Calculated results with some random noise added

crystal  space group  system  theory  remark  result
beta-Si$_{3}$N$_{4}$  -  Si$_{\mathrm{N}}$–Ti$_{\mathrm{Si}}$ center  approximate HSE06  -  E(+/0) - E$_{VBM}$ 2.17 eV
4H-SiC  -  Al$_{\mathrm{Si}}$–F$_{\mathrm{i}}$ center  approximate HSE06  -  E(0/2−) - E$_{VBM}$ 2.19 eV
Si-I  -  Ge$_{\mathrm{Si}}$–N$_{\mathrm{Si}}$ center  approximate HSE06  -  acceptor ionization energy (0/−) 0.8 eV
wurtzite AlN  -  Ge$_{\mathrm{Al}}$–S$_{\mathrm{N}}$ center  approximate HSE06  -  acceptor ionization energy (0/−) 5.57 eV
cubic Y$_{2}$O$_{3}$  Ia-3, cubic  F$_{\mathrm{O}}$–v$_{\mathrm{Y}}$ center  approximate HSE06  the host may rearrange around F_O–v_Y(+1)  E(+/2−) - E$_{VBM}$ 2.43 eV
c-BN  -  Be$_{\mathrm{B}}$–v$_{\mathrm{B}}$ center  approximate HSE06  Be_B–v_B(-3) may not be converged; Be_B–v_B(-4) may not be converged; Be_B–v_B can rearrange into a lower defect  E(3−/4−) - E$_{VBM}$ 5.17 eV
monoclinic ZrO2  P21/c  C on O's site next to Mg on Zr's site  approximate HSE06  -  E(0/2−) - E$_{VBM}$ 3.59 eV
wurtzite GaN  -  As$_{\mathrm{N}}$–v$_{\mathrm{N}}$ center  approximate HSE06  -  E(3+/+) - E$_{VBM}$ 0.63 eV
zircon-type HfSiO$_{4}$  -  La$_{\mathrm{Hf}}$–Si$_{\mathrm{Hf}}$ center  approximate HSE06  the host may rearrange around La_Hf–Si_Hf(+1)  E(+/0) - E$_{VBM}$ 0.94 eV
C  Fd-3m  interstitial C next to interstitial C  approximate HSE06  -  E(+/0) - E$_{VBM}$ 0.09 eV
zincblende InP  F-43m, cubic  Cd$_{\mathrm{In}}$–v$_{\mathrm{In}}$ center  approximate HSE06  Cd_In–v_In can rearrange into a lower defect; at or just beyond a band edge in HSE06  E(3−/4−) - E$_{VBM}$ 1.29 eV
2H-MoS$_{2}$  P6$_{3}$/mmc, hexagonal  F$_{\mathrm{S}}$–v$_{\mathrm{Mo}}$ center  approximate HSE06  F_S–v_Mo(-3) may not be converged; at or just beyond a band edge in HSE06  E(2−/3−) - E$_{VBM}$ 1.58 eV
HfO$_{2}$  Pca2$_{1}$, orthorhombic  point defect C$_{\mathrm{O}}$  approximate HSE06  -  E(3+/2+) - E$_{VBM}$ 3.4 eV
α-quartz SiO$_{2}$  P3$_{2}$21, trigonal  Mg$_{\mathrm{Si}}$–N$_{\mathrm{O}}$ center  approximate HSE06  Mg_Si–N_O(-3) may not be converged; Mg_Si–N_O can rearrange into a lower defect  E(2−/3−) - E$_{VBM}$ 5.21 eV
HfZrO$_{4}$  Pc, monoclinic  F$_{\mathrm{O}}$–H$_{\mathrm{i}}$ center, ordered alloy  approximate HSE06  -  E(2+/0) - E$_{VBM}$ 3.76 eV
B1 MgO  -  point defect Li$_{\mathrm{Mg}}$  approximate HSE06  -  E(+/0) - E$_{VBM}$ 0.29 eV
bixbyite In$_{2}$O$_{3}$  -  point defect N$_{\mathrm{O}}$  approximate HSE06  -  E(4+/3+) - E$_{VBM}$ 1 eV
cubic GaP  -  Si$_{\mathrm{Ga}}$–v$_{\mathrm{P}}$ center  approximate HSE06  Si_Ga–v_P can rearrange into a lower defect  E(2+/0) - E$_{VBM}$ 0.57 eV
zircon (ZrSiO$_{4}$)  -  Al$_{\mathrm{Si}}$–N$_{\mathrm{O}}$ center  approximate HSE06  -  E(−/2−) - E$_{VBM}$ 3.24 eV
hexagonal La2O3  P-3m1  Ge on La's site next to Si on La's site  approximate HSE06  some electrons of Ge_La–Si_La(-4) may be the host's own; Ge_La–Si_La(-4) may not be converged; the host may rearrange around Ge_La–Si_La(-4)  E(2−/4−) - E$_{VBM}$ 5.31 eV
zinc-blende ZnS  F-43m  Al on Zn's site next to a vacancy of Zn  approximate HSE06  the host may rearrange around Al_Zn–v_Zn(+1)  E(+/−) - E$_{VBM}$ 0.31 eV
tetragonal GeO$_{2}$  -  v$_{\mathrm{Ge}}$–v$_{\mathrm{O}}$ center  approximate HSE06  v_Ge–v_O(-4) may not be converged; v_Ge–v_O can rearrange into a lower defect; at or just beyond a band edge in HSE06  E(2−/4−) - E$_{VBM}$ 3.63 eV